Estimates, from a fitted model

Ag$_{5}$GaP sample notes — ML-estimated elastic constant c44 should be 19 gigapascals.